* ZnBeSe2 (space group P-4n2), Zn vacancy, in the growth that favours it most: ML-r2SCAN+rVV10 with HSE06 band edges (remark: further charges may be stable) defect formation enthalpy with the Fermi energy at midgap 0.1 eV
* Ga2O3 (space group Pna2_1), gallium monovacancy (V_Ga), in the growth that favours it most: ML-r2SCAN with HSE06 band edges (remark: further charges may be stable) defect formation enthalpy with the Fermi energy at midgap 4.3 eV
* ZnCN2 (space group I-42d), hydrogen interstitial defect (H_i): an ML model of the study of a defect (r2SCAN, against HSE06's band edges) (remark: further charges may be stable) E_f(defect) at E_F = (E_V + E_C)/2 for the most favorable chemical potentials 1.8 eV
* AgAl3P2Se2 (space group P-4m2), selenium monovacancy (V_Se), in the growth that favours it most: ML-r2SCAN with HSE06 band edges (remark: further charges may be stable) defect formation enthalpy with the Fermi energy at midgap 1.6 eV
* CaTiO3 (space group Pnma), niobium incorporated on the titanium sublattice (Nb_Ti): an ML model of the study of a defect (r2SCAN, against HSE06's band edges) (remark: further charges may be stable) E_f(defect) at E_F = (E_V + E_C)/2 for the most favorable chemical potentials -1.1 eV
* LiMg3VO5 (space group Cm), fluorine interstitial defect (F_i): an ML model of the study of a defect (r2SCAN, against HSE06's band edges) (remark: further charges may be stable) E_f(defect) at E_F = (E_V + E_C)/2 for the most favorable chemical potentials 3.3 eV
* As2Te3 (space group Ia-3), tellurium self-interstitial (Te_i), in the growth that favours it most: ML-r2SCAN+rVV10 with HSE06 band edges (remark: further charges may be stable) defect formation enthalpy with the Fermi energy at midgap 1.4 eV
* C18H17NO4 (space group P2_1), carbon-on-hydrogen antisite (C_H), in the growth that favours it most: ML-r2SCAN with HSE06 band edges (remark: further charges may be stable) defect formation enthalpy with the Fermi energy at midgap 1.6 eV
* Bi2MgSe4 (space group R-3m), ytterbium incorporated on the bismuth sublattice (Yb_Bi), in the growth that favours it most: ML-r2SCAN+rVV10 with HSE06 band edges (remark: further charges may be stable) defect formation enthalpy with the Fermi energy at midgap 0.2 eV
* ScN (space group F-43m), vanadium incorporated on the scandium sublattice, in the growth that favours it most: ML-r2SCAN with HSE06 band edges (remark: further charges may be stable) defect formation enthalpy with the Fermi energy at midgap 0.3 eV
* Pb3ZrO5 (space group P21/m), Bi on Pb's site, in the growth that favours it most: ML-r2SCAN with HSE06 band edges (remark: further charges may be stable) defect formation enthalpy with the Fermi energy at midgap -0.1 eV
* YAgSe2 (space group P2_12_12_1), cobalt incorporated on the yttrium sublattice (Co_Y), in the growth that favours it most: ML-r2SCAN with HSE06 band edges (remark: further charges may be stable) defect formation enthalpy with the Fermi energy at midgap 0.6 eV